Calculated results with some random noise added

approximate HSE gives Si on Hf's site next to Ta on Hf's site in HfO2 [Pca21] an association energy (neutral pair from neutral constituents, energy released on pairing) of 0.27 eV.

approximate HSE gives S on Ge's site next to a vacancy of Ge in diamond-cubic Ge [Fd-3m] an association energy ((S_Ge–V_Ge)⁻¹ formed from S_Ge⁺¹ + V_Ge⁻², energy released on pairing) of 2.27 eV.

approximate r²SCAN predicts that migration of the Se_Si–V_Si pair in SiC (silicon carbide) [No. 186] (4H, q = -2) has a migration energy for two-dimensional diffusion in the (0 0 1) plane of 5.54 eV.

approximate HSE gives Ge on Zr's site next to La on Zr's site in monoclinic ZrO2 [P21/c] a (-3/-1) thermodynamic transition level above the valence band edge of 3.79 eV.

approximate r²SCAN predicts that molybdenum diffusing interstitially in WS₂ (tungsten disulfide) [No. 194] (bulk 2H, q = 0) (remark: r2SCAN's barrier changed by -0.24 eV from the smaller supercell to the larger, so it may not be converged in the cell's size; In r2SCAN, at the lowest form or the saddle, the supercell's whole layers have slid past each other by 0.3 Å, which one atom in a real crystal can't cause, so the real barrier may differ) has a migration energy for two-dimensional diffusion in the (0 0 1) plane of 0.44 eV.

approximate HSE predicts that a pair made of interstitial nitrogen and carbon on the gallium site in GaN (gallium nitride) has an association energy ((C_Ga–Nᵢ)⁺² formed from C_Ga⁺¹ + Nᵢ⁺¹, energy released on pairing) of 1.22 eV.

approximate HSE gives a pair made of hafnium on the aluminum site and gallium on the aluminum site in AlN (aluminum nitride) an association energy (Fermi level at the conduction band minimum, energy released on pairing) of 0.35 eV.

approximate HSE predicts that a pair made of tantalum on the hafnium site and silicon on the hafnium site in HfZrO₄ (HZO) [No. 7] (ordered alloy) has an association energy ((Si_Hf–Ta_Hf)⁻¹ formed from Si_Hf⁻¹ + Ta_Hf⁰, energy released on pairing) of 0.43 eV.

approximate HSE predicts that a pair made of a gallium-site vacancy and tin on the indium site in InGaZnO₄ (IGZO) [No. 10] (ordered alloy) (remark: Sn_In–v_Ga(+3) can rearrange into a lower defect; the host may rearrange around Sn_In–v_Ga(+3); the host may rearrange around v_Ga(0); v_Ga can rearrange into a lower defect) has an association energy ((Sn_In–V_Ga)⁺³ formed from Sn_In⁺¹ + V_Ga⁰ + 2 h⁺, energy released on pairing) of 0.74 eV.

approximate HSE gives a pair made of yttrium on the germanium site and aluminum on the germanium site in alpha-quartz germania [No. 152] (remark: Al_Ge–Y_Ge can rearrange into a lower defect) a (-2/-1) thermodynamic transition level above the valence band edge of 3.39 eV.

approximate HSE predicts that a pair made of interstitial oxygen and zirconium on the lanthanum site in hexagonal lanthana [No. 164] (remark: the host may rearrange around Zr_La–O_i(-3)) has a (-3/-1) thermodynamic transition level above the valence band edge of 4.95 eV.